Provenance: each value below was estimated by a machine-learned model emulating the named method, and none was calculated or measured. Some random noise has been added.

Here the impurity-modified work of separation for RuAl (110) in contact with MoB (112) across an interface containing B at a dose of 2.6e14 cm^-2 (remark: not checked against measurements) is given by ML-estimated DFT-r2SCAN as 3.9 J m-2.
With ML-estimated DFT-HSE06, the binding energy (positive if they attract) (between neutral defects) for the Mo-Al pair (Mo_Ge–Al_i) in Ge (germanium) is 2.2 eV.
Note on the nearest-neighbour configuration of substitutional Ni on the Mo site and an extra S atom on the monolayer in single-layer MoSe$_{2}$: binding energy (neutral pair relative to its separate neutral parts, positive if bound) with ML-estimated DFT-HSE06 is about 1.0 eV.
Property: relaxed interfacial work of separation; system: the interface between Sn (100) and SnO$_{2}$ (101) containing F impurities at 4.6e14 cm⁻² (remark: this method failed a lab check: a work of adhesion's change between two substrates); ML-estimated r²SCAN+rVV10 value: 1.7 J m-2.
If ML-estimated DFT-r2SCAN is used for As substituting for Ge at the interface between Pt and Ge (110) (remark: an idealized interface), the resulting interface segregation energy (referenced to the dopant inside the semiconductor, negative if the best interface site attracts it) is about -0.8 eV.
For F<sub>i</sub>-Cu<sub>i</sub> in o-hafnium oxide (Pca2<sub>1</sub>), we find the ML-estimated DFT-HSE06 binding energy E<sub>b</sub> (positive = bound) for neutral pair from neutral constituents to be 4.1 eV.
Next is Zn on Be's site next to interstitial Ni in wurtzite BeO (P63mc), where ML-estimated DFT-HSE06 puts the E_b (neutral pair from neutral constituents, energy cost of separating the pair) at 1.41 eV.
The table lists the ML-estimated DFT-HSE06 binding energy (positive if they attract) (between neutral defects) for B on Si's site next to Na on Si's site in diamond cubic Si (Fd-3m) as 1.16 eV.
Result for a film of Cd (0001) on CoSi (110) with 2.5e14 H atoms per square centimetre at the interface (remark: not checked against measurements), ML-estimated DFT-r2SCAN level, film-substrate work of separation (including relaxation, with the impurity remaining on the surface where it is more stable): 1.0 J m-2.
Within ML-estimated DFT-r2SCAN, the segregation energy (dopant energy at the best interface site minus that inside the semiconductor) for Cl at an interstitial site in the interfacial region of PtGe$_{2}$/Ge (001) (remark: an idealized interface) comes to about -1.72 eV.
This section concerns Co (0001) on Si$_{2}$N$_{2}$O (110) with F impurities at 7.9e14 cm⁻² between them (remark: not checked against measurements), whose interfacial work of separation in ML-estimated DFT-r2SCAN is 1.03 J m-2.
The bulk-to-interface transfer energy (dopant energy at the best interface site minus that in the semiconductor) obtained with ML-estimated DFT-r2SCAN for a single Cu interstitial placed at the Hf$_{5}$Ge$_{3}$-on-Si (111) interface (remark: an idealized interface) is about -1.89 eV.
What does ML-estimated DFT-HSE06 give for the Eb (neutral pair from neutral constituents, positive if bound) of the Bᵢ–Bi_Ga center in CuAu-I ordered InGaAs₂ (P-4m2, no. 115, atomically ordered alloy)? about 1.0 eV.
For an extra Ag atom between lattice sites at the boundary between Si (001) and a film of Sc (remark: an idealized interface), the dopant segregation energy (best interface site relative to the semiconductor interior, negative if the interface is preferred) at the ML-estimated DFT-r2SCAN level of theory is about -2.8 eV.
